## SnZnAg2SeS3 [Cm, No. 8], Na-for-S substitution (Na_S), growth conditions giving the lowest defect formation energy
ML-r2SCAN+rVV10 with HSE06 band edges results
remark: further charges may be stable
formation energy with Fermi level in mid gap: 1.57 eV

## GeSnO4 [Cm, No. 8], vacant O site (Vac_O), growth conditions giving the lowest defect formation energy
ML-r2SCAN with HSE06 band edges results
remark: further charges may be stable
formation energy with Fermi level in mid gap: -0.25 eV